Ca3Zn2Ga in P-3m1 by ML-r²SCAN → electron-phonon resistivity at 300 K 24.2 uOhm cm
Ti₆Nb₇Sb₁₆ in Fm3̄m, No. 225 by ML-r²SCAN → electron-phonon resistivity at 300 K 165 uOhm cm
LaWMoSi₂C in P1, No. 1 by ML-r²SCAN → electron-phonon resistivity at 300 K 81 uOhm cm
NbLa₂C₂ in R3̄m, No. 166 by ML-r²SCAN → electron-phonon resistivity at 300 K 50 uOhm cm
Pd3AuB3 in Cmcm by ML-r²SCAN → electron-phonon resistivity at 300 K 24.0 uOhm cm
Sc₆AuN₄ in P321, No. 150 by ML-r²SCAN → electron-phonon resistivity at 300 K 44.4 uOhm cm
Ni₂MnGa in I4/mmm, No. 139 by ML-r²SCAN → electron-phonon resistivity at 300 K 6.8 uOhm cm
InRuAl2 in P4/mmm by ML-GGA-PBEsol → electron-phonon resistivity at 300 K 10.9 uOhm cm
Tb₆Cu₅Ni₅Sb₆ in C2/m, No. 12 by ML-r²SCAN → electron-phonon resistivity at 300 K 52 uOhm cm
Hf₂La₂C₃ in C2/c, No. 15 by ML-GGA-PBEsol → electron-phonon resistivity at 300 K 65 uOhm cm
Y3RhSi3 in R32 by ML-PBEsol + SOC → electron-phonon resistivity at 300 K 116 uOhm cm
La₂Cu₂Au in C2/m, No. 12 by ML-r²SCAN → electron-phonon resistivity at 300 K 73 uOhm cm